Estimated by a model fitted to DFT

ML-predicted HSE06 gives the O_i defect paired with Fe at a site normally held by Hf at nearest-neighbour distance in monoclinic HfO2 [P21/c] a binding energy for Fe_Hf(-2) + O_i(-2) → Fe_Hf–O_i(-4) of -0.48 eV.